## Ac2AgSbSe5 in Pnma, hafnium substitutional on actinium
ML-hybrid DFT (HSE06) results
remark: further charges may be stable
transition level above valence band (0/-1): 1.55 eV

## LiSi2N3 in Cmc21, Ga on Si's site
ML-r²SCAN with HSE06 band edges results
remark: further charges may be stable
transition level above valence band (0/-1): 1.13 eV